{"compound": "monolayer hafnium diselenide/platinum ditelluride", "method": "ML-r2SCAN+rVV10", "unrelaxed W_sep [J/m²]": 0.26}
{"compound": "Pnma SrHfO3(001) on R-3c Al2O3(0001)", "method": "ML-r2SCAN+rVV10 with HSE06 band edges", "hole barrier from the film into the substrate [eV]": 0.54}
{"compound": "BaMg3Ag2", "space_group": "No. 63", "method": "ML-r2SCAN", "estimated band gap E_g [eV]": 0.00}
{"compound": "indium phosphide (001) with a NbCr2 overlayer", "method": "ML-r2SCAN", "interfacial energy [J/m²]": 0.14}